# Learned estimates of DFT results for materials that may not exist (not calculations)

crystal  method  valence offset (film less substrate) [eV]
P4/nmm CaHI(001) on P4/nmm ThOTe(001)  ML-r2SCAN+rVV10 with HSE06 band edges  -1.31
CaGe₂O₅(101̄) with a BaF₂(110) overlayer  ML-r2SCAN+rVV10 with HSE06 band edges  -2.24
CuInSe₂(103) with an AcOBr(001) overlayer  ML-r2SCAN+rVV10 with HSE06 band edges  -1.98
NaLuS₂(0001) with a Ba₂ZnAs₂(010) overlayer  ML-r2SCAN+rVV10 with HSE06 band edges  2.11
Fm-3m SrS(100) on Pmc21 InGaN2(100) [wurtzite (11-20)]  ML-r2SCAN+rVV10 with HSE06 band edges  -0.75
Fddd BaAu2P4(001) on I4/mmm Ca4As2O(101)  ML-r2SCAN+rVV10 with HSE06 band edges  0.02
hexagonal WTe₂(0001) with a K₃P(0001) overlayer  ML-r2SCAN+rVV10 with HSE06 band edges  0.62
NaI(100) with a CaZnF₄(101) overlayer  ML-r2SCAN+rVV10 with HSE06 band edges  -3.71